Estimated by a model fitted to DFT

## I4/mmm Bi2O2Se(103) on I4/mmm Dy2O2Te(103)
surrogate r2SCAN+rVV10 results
work of separation: 1.3 J/m²

## orthorhombic TiGe2(010)/trigonal CaCd2As2(0001) interface
surrogate r2SCAN+rVV10 results
remark: this method failed a lab check: work of separation
work of separation: 0.9 J/m²

## tetragonal YSi2(001)/tetragonal TaO2(100) interface
surrogate r2SCAN+rVV10 results
work of separation: 1.3 J/m²

## hexagonal MoSe2(0001)/orthorhombic LaLuO3(100) interface
surrogate r2SCAN+rVV10 results
work of separation: 0.5 J/m²

## cubic TiRu(111)/hexagonal ZnO(10-10) interface
surrogate r2SCAN+rVV10 results
remark: this method failed a lab check: work of separation
work of separation: 2.8 J/m²

## rhombohedral NaTmS2(0001)/tetragonal LaOF(101) interface
surrogate r2SCAN+rVV10 results
work of separation: 0.7 J/m²

## cubic ZrB12(100)/tetragonal AgTcO4(001) interface
surrogate r2SCAN+rVV10 results
remark: this method failed a lab check: work of separation
work of separation: 2.3 J/m²

## cubic V3Si(110)/cubic ScRh3(111) interface
surrogate r2SCAN+rVV10 results
work of separation: 4.9 J/m²

## hexagonal Zn(10-10)/hexagonal SrPd5(0001) interface
surrogate r2SCAN+rVV10 results
work of separation: 3.5 J/m²

## Ta3N5(110)–Pb(111) interface
surrogate r2SCAN+rVV10 results
remark: this method failed its lab check
work of separation: 0.8 J/m²

## tetragonal Zr3Te(101)/hexagonal ZrB2(0001) interface
surrogate r2SCAN+rVV10 results
work of separation: 4.9 J/m²

## monoclinic ZrTe3(10-1)/hexagonal Hf(0001) interface
surrogate r2SCAN+rVV10 results
work of separation: 2.7 J/m²